Nd2Sc3Fe15B2Sb8 [P3m1], (11-20) surface / ML-DFT (r2SCAN) / work function φ: 3.95 eV